These calculated values have been blurred a little, so none is exact

| crystal | symmetry | system | theory | remark | result |
|---|---|---|---|---|---|
| silicon | - | As_Si-Zn_Si pair | approximate HSE06 | - | binding energy (attraction positive) for As_Si(+1) + Zn_Si(0) → As_Si–Zn_Si(+1) 0.51 eV |
| monoclinic HfO2 | P21/c | S occupying one O site in the first coordination shell of one Li atom in an interstitial position | approximate HSE06 | some electrons of S_O–Li_i(0) may be the host's own; a level of S_O–Li_i may be missing | binding energy (positive if they attract) (S_O(0) + Li_i(0) → S_O–Li_i(0)) 0.28 eV |
| tetragonal SrTiO3 | I4/mcm | Na on Sr's site next to a vacancy of O | approximate HSE06 | sensitive to the host's soft mode; the perfect host can distort, which the reference lacks | neutral complex dissociation energy 3.23 eV |
| 2H-WSe2 | P63/mmc | Mo at a site normally held by W and a vacant Se site on neighbouring sites | approximate HSE06 | - | binding energy of the neutral pair 0.12 eV |
| α-quartz SiO2 | - | Ga_Si substitutional defect adjacent to one C atom in place of a host Si atom | approximate HSE06 | - | stabilization energy of the pair in C_Si(0) + Ga_Si(-1) → C_Si–Ga_Si(-1) 0.63 eV |
| bixbyite In2O3 | - | complex of a C_O substitution and tungsten in place of one indium atom | approximate HSE06 | a level of C_O–W_In may be missing | neutral binding energy 2.62 eV |
| hexagonal La2O3 | - | V_O defect in the first coordination shell of substitutional Sr on the La site | approximate HSE06 | - | equilibrium binding energy at mid-gap 0.39 eV |
| α-Al2O3 | - | Ge substituting for Al and a single Hf atom replacing Al side by side | approximate HSE06 | some electrons of Ge_Al–Hf_Al(-4) may be the host's own; Ge_Al–Hf_Al(-4) may not be converged; the host may rearrange around Ge_Al–Hf_Al(-4); some electrons of Ge_Al(-3) may be the host's own; some electrons of Hf_Al(-2) may be the host's own | binding energy evaluated at the conduction band's bottom 1.16 eV |
| zinc-blende ZnTe | - | complex of substitutional Cl on the Te sublattice and interstitial H | approximate HSE06 | - | binding energy for Cl_Te(+1) + H_i(+1) → Cl_Te–H_i(+2) -0.02 eV |
| wurtzite GaN | - | complex of substitutional As on the N sublattice and a N vacancy | approximate HSE06 | - | defect-pair binding energy for As_N(0) + v_N(+3) → As_N–v_N(+3) 0.43 eV |
| CuAu-I ordered InGaAs2 | P-4m2 | Sn on the In site beside Si at a Ga site, an ordered alloy | approximate HSE06 | - | pair binding energy at total charge +2 -0.34 eV |
| diamond-cubic Ge | - | indium atom occupying a germanium site next to sulfur substituting for germanium | approximate HSE06 | - | binding energy (Fermi level at mid-gap) 1.42 eV |